Machine-learning estimates for real and hypothetical materials

La3Ir6CoNi2 (R-3m); ML-r²SCAN; plasma frequency ωp 2.65 eV
CaBaMgZn (F4̄3m); ML-r²SCAN; plasma frequency ωp 4.08 eV
Ca₄HfZr₂Ga₉Co₂ (P4mm); ML-r²SCAN; plasma frequency ωp 3.09 eV
Y₃RhFe₂Zn₂In (Amm2); ML-r²SCAN; plasma frequency ωp 2.42 eV